Estimated by a model fitted to DFT

Q: What does ML-HSE06 give for Pt migration by the interstitial mechanism in ZnTe (F-43m) (zinc-blende, charge +1)?
A: The migration barrier is 0.42 eV.

Q: What does ML-predicted HSE06 give for interstitial Pd (Pd_i) diffusion in cuprite Cu2O (1+ charge state)?
A: The migration barrier is 0.3 eV.

Task: estimate the estimated HSE06 result for the K-C pair (K_Sc–C_i) in cubic Sc2O3.
Answer: binding energy (neutral pair from neutral constituents, energy released on pairing) 4.88 eV

Q: What does surrogate HSE06 give for the Fe-Co pair (Fe_Al–Co_i) in rhombohedral AlLaO3?
A: The binding energy (Fe_Al⁻ + Co_i⁰ ⇌ (Fe_Al–Co_i)⁻, energy released on pairing) is 0.53 eV.